Surrogate-model predictions

formula & space group & case & method & remark & result \\
\hline
cubic boron monoarsenide & F$\bar{4}$3m & Sr–Cl complex (Sr$_{B}$–Cl$_{As}$) & ML-HSE06 & shallow levels aren't counted & (0/1−) CTL above the VBM 1.57 eV \\
c-elemental silicon & - & Co–Au complex (Co$_{i}$–Au$_{Si}$) & ML-estimated HSE06 & - & pairing energy for (Au$_{Si}$-Co$_{i}$)$^{1-}$ from Au$_{Si}^{1-}$ + Co$_{i}^{0}$ (energy released on pairing) 1.36 eV \\
2H-MoS2 & P63/mmc & Br on S's site next to C on S's site & ML-HSE06 & - & pairing energy for neutral pair from neutral constituents (energy released on pairing) 1.34 eV \\
w-aluminium nitride & - & Lu–C complex (Lu$_{Al}$–C$_{N}$) & ML-HSE06 & shallow levels aren't counted & (3+/1+) CTL above the VBM 0.6 eV \\